Machine-learning estimates, not calculations

Task: estimate the ML-r²SCAN+rVV10 result for Na(110) deposited on SrGd₂O₄(001) (remark: this method failed a lab check: work of separation).
Answer: work of interfacial separation 0.85 J/m^2

Q: What does ML-r²SCAN+rVV10 give for P-3m1 TiSe2(0001) on Pm-3m KMnF3(111) (remark: this method failed a lab check: work of separation)?
A: The work of interfacial separation is 0.3 J/m^2.

Task: estimate the ML-r²SCAN+rVV10 result for Pnma CsPbBr3(010) on Pa-3 PtP2(100).
Answer: work of interfacial separation 0.6 J/m^2

Q: What does ML-r²SCAN+rVV10 give for TiGa₃(001) deposited on BaB₂Se₆(001) (remark: this method failed a lab check: work of separation)?
A: The work of interfacial separation is 1.7 J/m^2.

Task: estimate the ML-r²SCAN+rVV10 result for Im-3m K(110) on P-43m Cu3VSe4(100) (remark: this method failed a lab check: work of separation).
Answer: work of interfacial separation 1.1 J/m^2

Q: What does ML-r²SCAN+rVV10 give for PtSi(101) deposited on Ba₂ZnN₂(110) (remark: this method failed a lab check: work of separation)?
A: The work of interfacial separation is 1.69 J/m^2.

Q: What does ML-r²SCAN+rVV10 give for P-3m1 SiTe2(0001) on Pm-3m MgAg(100)?
A: The work of interfacial separation is 1.55 J/m^2.

Q: What does ML-r²SCAN+rVV10 give for Pm-3m CoGa(110) on P4/mmm NbIr(110)?
A: The work of interfacial separation is 4.5 J/m^2.